{"formula": "NbPtSi on InGaP2(001)", "xc": "ML-r2SCAN", "γ_int [J/m^2]": 1.02}
{"formula": "tetragonal InCuSe2", "sg": "No. 122", "case": "Sn-for-In substitution (SnIn)", "xc": "ML-HSE06", "remark": "further charges may be stable", "trap level Et − Ev (0/1+) [eV]": 0.80}
{"formula": "TaMnV4Te4", "sg": "C2/m", "case": "(001) surface", "xc": "ML-r2SCAN+D4", "surface formation energy [J/m^2]": 0.16}
{"formula": "monoclinic Zn5Ge2N6", "sg": "No. 15", "xc": "ML-r2SCAN", "remark": "without LO-TO splitting", "highest phonon wavenumber at q = 0 (without LO–TO splitting) [cm-1]": 786}
{"formula": "Mo (110)/IrSi (011) (MnP structure)", "xc": "ML-r2SCAN+rVV10", "remark": "this method failed a lab check", "work of separation (WoS) [J/m^2]": 4.36}
{"formula": "In0.125Ga0.875As/In0.5625Al0.25Ga0.1875P heterojunction, coherently strained to (001)-oriented GaAs", "xc": "ML-HSE06+SOC", "remark": "this method failed a lab check", "VBO (first layer relative to the second layer) [eV]": 0.65}
{"formula": "ScAg4/InAlAs2 (001) Schottky junction", "xc": "ML-r2SCAN", "γ_int [J/m^2]": 0.24}
{"formula": "CoPt6Ge", "sg": "Fmmm", "xc": "ML-r2SCAN", "Drude plasma frequency [eV]": 3.96}
{"formula": "orthorhombic ZrAgCsS3", "sg": "No. 63", "case": "(1 3 0)-oriented surface", "xc": "ML-r2SCAN+rVV10", "ionization potential (IP) [eV]": 4.61}
{"formula": "a-HfO2–largely disordered Ga3Be interface, with 7 O/nm² at the interface", "xc": "ML-r2SCAN", "remark": "a learned potential made the glass; this method failed a lab check", "eWF [eV]": 4.17}
{"formula": "trigonal Au2Ir7", "sg": "No. 162", "xc": "ML-r2SCAN", "predicted VBM–CBM gap [eV]": 0.00}
{"formula": "orthorhombic TiO7I2", "sg": "No. 36", "xc": "ML-r2SCAN+rVV10", "K0 [GPa]": 49.1}